Estimated by a model fitted to DFT

Formula, Symmetry, System, Functional, Remark, Result
alpha-quartz SiO2, P3221, Sb on Si's site next to interstitial K, estimated DFT-HSE06, shallow levels aren't counted, transition level (2+/0) above E_v 3.42 eV
rhombohedral lanthanum aluminium oxide, -, zinc-for-aluminum substitution complexed with nitrogen in an interstitial position (Zn_Al–N_i), surrogate DFT-HSE06, shallow levels aren't counted, acceptor level (0/-) above E_v 2.51 eV
4H-SiC, P63mc, Mn on C's site next to Si on C's site, ML-estimated DFT-HSE06, shallow levels aren't counted, triple donor level (3+/2+) above E_v 0.26 eV
C-type scandium sesquioxide, -, arsenic-for-scandium substitution complexed with an iron-for-scandium substitution (As_Sc–Fe_Sc), ML-predicted DFT-HSE06, shallow levels aren't counted, acceptor level (0/-) above E_v 3.15 eV
beta-trisilicon tetranitride, "P63/m, hexagonal", germanium-for-silicon substitution complexed with a lutetium-for-silicon substitution (Ge_Si–Lu_Si), ML-predicted DFT-HSE06, shallow levels aren't counted, acceptor level (0/-) above E_v 0.9 eV
alpha-aluminum(III) oxide, -, carbon-for-oxygen substitution complexed with sodium in an interstitial position (C_O–Na_i), ML-predicted DFT-HSE06, shallow levels aren't counted, transition level (7+/5+) above E_v 0.66 eV
h-BN, P63/mmc, Cu on B's site next to Ta on B's site, ML-DFT-HSE06, shallow levels aren't counted, double donor level (2+/+) above E_v 0.3 eV
indium gallium zinc oxide, "P2/m, monoclinic", "silicon-for-zinc substitution complexed with a gallium-site vacancy (Si_Zn–V_Ga), ordered alloy", ML-DFT-HSE06, shallow levels aren't counted, acceptor level (0/-) above E_v 1.2 eV
zinc-blende indium monophosphide, "F-43m, cubic", arsenic-for-indium substitution complexed with a tin-for-indium substitution (As_In–Sn_In), surrogate DFT-HSE06, shallow levels aren't counted, double donor level (2+/+) above E_v 0.54 eV
ordered Hf0.5Zr0.5O2, "Pc, monoclinic", "beryllium-for-zirconium substitution complexed with an yttrium-for-zirconium substitution (Be_Zr–Y_Zr), ordered alloy", ML-predicted DFT-HSE06, shallow levels aren't counted, donor level (+/0) above E_v 0.8 eV
wurtzite aluminium nitride, "P63mc, hexagonal", carbon-for-nitrogen substitution complexed with a manganese-for-aluminum substitution (C_N–Mn_Al), estimated DFT-HSE06, shallow levels aren't counted, donor level (+/0) above E_v 1.67 eV
ceria (CeO2), Fm-3m, N on O's site next to N on O's site, surrogate DFT-HSE06, shallow levels aren't counted, triple donor level (3+/2+) above E_v 1.99 eV
monoclinic ZrO2, P21/c, Mg on Zr's site next to Na on Zr's site, surrogate DFT-HSE06, shallow levels aren't counted, transition level (3-/5-) above E_v 2.35 eV
HfO2, Pca21, S on O's site next to interstitial C, surrogate DFT-HSE06, shallow levels aren't counted, transition level (6+/4+) above E_v 1.21 eV
hexagonal La2O3, P-3m1, "Ba on La's site next to interstitial vanadium (V, which isn't a vacancy)", ML-predicted DFT-HSE06, shallow levels aren't counted, double acceptor level (-/2-) above E_v 4.83 eV
molybdenite (moly disulfide), "P63/mmc, hexagonal", potassium-for-molybdenum substitution complexed with a phosphorus-for-sulfur substitution (K_Mo–P_S), surrogate DFT-HSE06, shallow levels aren't counted, donor level (+/0) above E_v 0.18 eV
β-gallium sesquioxide, "C2/m, monoclinic", strontium-for-gallium substitution complexed with a zirconium-for-gallium substitution (Sr_Ga–Zr_Ga), ML-DFT-HSE06, shallow levels aren't counted, donor level (+/0) above E_v 0.6 eV
rutile titanium(IV) oxide, "P42/mnm, tetragonal", sodium-for-titanium substitution complexed with a tungsten-for-titanium substitution (Na_Ti–W_Ti), estimated DFT-HSE06, shallow levels aren't counted, triple acceptor level (2-/3-) above E_v 3.34 eV
alpha-quartz germanium(IV) oxide, -, copper in an interstitial position complexed with copper in an interstitial position (Cu_i–Cu_i), estimated DFT-HSE06, shallow levels aren't counted, transition level (2+/0) above E_v 3.46 eV
calcium difluoride, "Fm-3m, cubic", fluorine-on-calcium antisite complexed with a phosphorus-for-fluorine substitution (F_Ca–P_F), ML-predicted DFT-HSE06, shallow levels aren't counted, transition level (7+/5+) above E_v 1.16 eV
c-elemental silicon, -, gold at a substitutional site complexed with nickel in an interstitial position (Au_Si–Ni_i), estimated DFT-HSE06, shallow levels aren't counted, donor level (+/0) above E_v 0.2 eV
hexagonal gallium mononitride, -, chlorine-for-nitrogen substitution complexed with an yttrium-for-gallium substitution (Cl_N–Y_Ga), surrogate DFT-HSE06, shallow levels aren't counted, transition level (2+/0) above E_v 3.04 eV
MgO, Fm-3m, Be on Mg's site next to Hf on Mg's site, surrogate DFT-HSE06, shallow levels aren't counted, acceptor level (0/-) above E_v 6.26 eV
zinc-blende Si0.5Ge0.5, -, "nitrogen-for-silicon substitution complexed with nickel in an interstitial position (N_Si–Ni_i), ordered alloy", surrogate DFT-HSE06, shallow levels aren't counted, acceptor level (0/-) above E_v 0.6 eV